Machine-learning estimates, not calculations

Task: estimate the ML-HSE06 result for the interstitial Ni atom [+2] in diamond.
Answer: hopping barrier for long-range diffusion 1.05 eV

Q: What does ML-estimated r2SCAN give for the +1 state of interstitially diffusing As in SnO2 (space group P42/mnm) (rutile)?
A: The rate-limiting migration barrier is 0.75 eV.

Task: estimate the estimated r2SCAN result for mobile interstitial Ga carrying total charge +1 in garnet Y3Al5O12.
Answer: energy barrier for diffusion (excluding formation) 0.66 eV

Q: What does ML-r2SCAN give for the Ca interstitial with charge +2 in LiTaO3 (rhombohedral)?
A: The migration barrier is 1.75 eV.

Q: What does ML-predicted HSE06 give for the +1 state of the interstitial Mn atom in GaN (space group P63mc) (wurtzite)?
A: The migration barrier is 1.63 eV.

Q: What does estimated r2SCAN give for vacancy-mediated Ga diffusion in ZrO2 (space group P42/nmc) (tetragonal, on Zr's site, paired with a vacancy of Zr, charge -5)?
A: The migration barrier is 2.61 eV.

Task: estimate the surrogate r2SCAN result for interstitial Ni diffusion in InP (space group F-43m) (zinc-blende, charge 0).
Answer: migration barrier 0.74 eV

Q: What does ML-predicted r2SCAN give for the +2 state of Mg atom at an interstitial site in 4H-SiC?
A: The hopping barrier for long-range diffusion is 2.41 eV.

Task: estimate the ML-estimated HSE06 result for the +1 state of the interstitial Mn atom in ZnTe (space group F-43m) (zinc-blende).
Answer: hopping barrier for long-range diffusion 0.48 eV

Q: What does ML-r2SCAN give for migration of interstitial N in Y2O3 (space group Ia-3) (bixbyite, charge -1)?
A: The rate-limiting migration barrier is 1.45 eV.

Task: estimate the surrogate r2SCAN result for vacancy-mediated vanadium diffusion on the tantalum sublattice in rock-salt tantalum carbide.
Answer: migration barrier 4.79 eV

Q: What does estimated HSE06 give for the N interstitial in the -1 charge state in α-Al2O3?
A: The hopping barrier for long-range diffusion is 1.95 eV.